Surrogate-model predictions for materials that may not exist (not calculations)

- Y2GaBi (space group Cmcm): ML-r²SCAN+rVV10 width of hyperbolic range 0.001 eV
- RaMo3Te3 (space group Aea2): ML-r²SCAN+rVV10 log moment slope with log volume 1.19
- CsEuIrSe4 (space group P21/m): ML-r²SCAN+rVV10 volume 29.3 Å³/atom
- Fm-3m SnTe(100) on I-42d MgGeP2(001): ML-r²SCAN+rVV10 interface dipole -0.60 eV
- La2IrCuC (space group P4/mmm): ML-r2SCAN lowest plasmon 11.5 eV
- Ta2NbSi2 (space group P4/mbm): ML-r2SCAN elastic constant (C11) 381 GPa
- LuNi4Cd (space group F-43m): ML-r2SCAN bulk over shear modulus 2.16
- CrBe4Al (space group P63mc): ML-r²SCAN+rVV10 elastic constant (C11) 339 GPa
- CaMn(TeO4)2 (space group C2/m): ML-r²SCAN+U density 4.87 g/cm³
- VNi2AgPt (space group P21/m): ML-r2SCAN absorption of a small sphere in water (400 to 700 nm) 10.0 μm²/μm³
- Co5Zn2 (space group P3m1): ML-r2SCAN size of the spin polarisation at Fermi level 49.9 %
- MgInTeI (space group R3m): ML-r²SCAN+rVV10 electron density of states mass 1.34 m_e